Estimates for ideal, clean interfaces

{"formula": "ScAl3(100) on TbN(100)", "xc": "surrogate r²SCAN+rVV10", "remark": "this method failed a lab check: work of separation", "work of separation [J/m²]": 1.64}
{"formula": "MgSe(100) on Ba2NF(10-14)", "xc": "surrogate r²SCAN+rVV10", "work of separation [J/m²]": 1.03}